Surrogate-model predictions

| crystal | symmetry | case | method | result |
|---|---|---|---|---|
| Si3N4 | - | B atom at an interstitial site carrying total charge +3, β-phase | surrogate r2SCAN | long-range migration barrier 0.74 eV |
| BeO | P63mc | Cu_int^+2, wurtzite | estimated r2SCAN | migration enthalpy 1.1 eV |
| quartz-type GeO2 | - | S interstitial [-2] | ML-estimated HSE06 | kinetic barrier to long-range diffusion 0.48 eV |
| GaSb | - | vacancy-mediated Hf_Ga (V_Ga partner), q = -2, zinc-blende | estimated r2SCAN | energy barrier for diffusion (excluding formation) 1.91 eV |
| MgO | - | Ge on interstitial sites carrying total charge +4, rock-salt | ML-predicted HSE06 | rate-limiting migration barrier 2.54 eV |
| NiSi | Pnma | Na migration by the vacancy mechanism, orthorhombic, on Ni's site, paired with a vacancy of Ni | estimated r2SCAN | kinetic barrier to long-range diffusion 2.59 eV |
| ZrO2 | - | Zn on Zr moving with a neighbouring V_Zr carrying total charge -6, monoclinic | estimated r2SCAN | energy barrier for diffusion (excluding formation) 2.19 eV |
| SiC | - | Ru_C-V_C pair, q = 0, 4H | ML-estimated HSE06 | energy barrier for diffusion (excluding formation) 4.69 eV |
| Y2O3 | Ia-3 | Cu migration by the interstitial mechanism, bixbyite, charge -1 | estimated r2SCAN | migration barrier 0.97 eV |
| CdTe | F-43m | Cr migration by the interstitial mechanism, zinc-blende, charge +1 | ML-predicted r2SCAN | activation energy for migration 0.47 eV |
| ZnS | F-43m | Si_S with a neighbouring V_S with charge -2, zinc-blende | ML-estimated r2SCAN | migration barrier 2.75 eV |
| ZnTe | - | H_int^+1, zinc-blende | ML-predicted HSE06 | activation energy for migration 0.57 eV |
| ZnSe | - | Mn in interstitial configuration carrying total charge +1, zinc-blende | ML-r2SCAN | migration barrier 0.46 eV |
| HfZrO4 | - | Mn(i) [+1], ordered ferroelectric | ML-r2SCAN | migration barrier 2.04 eV |
| silicon | - | 0 state of C on Si moving with a neighbouring V_Si | estimated r2SCAN | long-range migration barrier 2.77 eV |
| Al2O3 | - | interstitial Ni atoms in charge state +1, θ-phase | estimated HSE06 | diffusion barrier 0.16 eV |
| HfO2 | - | diffusing Ru interstitials in charge state +2, polar orthorhombic | surrogate r2SCAN | long-range migration barrier 3.11 eV |
| rhombohedral LiTaO3 | - | N_int with charge +1 | surrogate r2SCAN | migration barrier 1.55 eV |
| TiO2 | I41/amd | Pd migration by the interstitial mechanism, anatase, charge +3 | ML-HSE06 | migration barrier 1.24 eV |
| SnO2 | P42/mnm | Fe in interstitial configuration in the +2 charge state, rutile | ML-estimated HSE06 | migration barrier 0.53 eV |
| La2O3 | - | Re(i) carrying total charge +1, hexagonal | ML-HSE06 | migration barrier 1.66 eV |
| fluorite CaF2 | - | mobile interstitial Ge with charge 0 | estimated HSE06 | migration energy 0.89 eV |
| cuprite Cu2O | - | diffusing Hf interstitials [+4] | surrogate r2SCAN | diffusion barrier 1.28 eV |
| zinc-blende GaP | - | Pt atom at an interstitial site [+2] | surrogate r2SCAN | migration barrier 1.01 eV |